amorphous La26C46H28 (at.%, density 1.987 g/cm³) by ML-r2SCAN (remark: a learned potential made the glass) => static k value 16
HfMg4Ti4 in P2/c, No. 13 by ML-PBEsol => bulk resistivity at room temperature 71 μΩ-cm
ruthenium in aluminum at 400 K by ML-r2SCAN => free energy change per solute atom on segregation from the bulk to grain boundaries -0.5 eV
Pt5GeC in P4/mmm, No. 123, (113) surface by ML-PBEsol => surface energy per unit area 1.5 J m-2
Zn3BeS4 in I-42m by ML-B3LYP (remark: without LO-TO splitting) => highest optical phonon frequency at Γ 518 cm⁻¹
Y3Th3Os2C4 in Cm, Os migration by the vacancy mechanism, path: the easiest by ML-r²SCAN on a learned potential's paths => migration barrier 2.7 eV
Pu2Hf2O5S2 in I4/mmm by ML-r2SCAN => heat of formation -3.3 eV/atom
SrAl2(P2O7)2 in P-1, No. 2, O self-interstitial, in the growth that favours it most by ML-r²SCAN with HSE06 band edges (remark: further charges may be stable) => defect formation enthalpy with the Fermi energy at midgap 2.7 eV
KLiPbF6 in P-31c, No. 163 by ML-r2SCAN => effective mass of a hole (m*h) 28 m0
amorphous (ZnO)0.52(SiO2)0.48 by ML-r²SCAN+rVV10 (remark: a learned potential made the glass) => density (d) 3.7 g cm⁻³
amorphous SiO2/HfO2 with a mixed-oxide dipole layer (75% Y, 25% Pr) by ML-r2SCAN (remark: a learned potential made the glass; this method failed a lab check; the HfO2 is largely crystalline) => ΔVth -0.46 V
Cs6Ge2O7 in P2_1/c, No. 14 by ML-r²SCANh (remark: without LO-TO splitting) => highest optical phonon frequency at Γ 773 cm⁻¹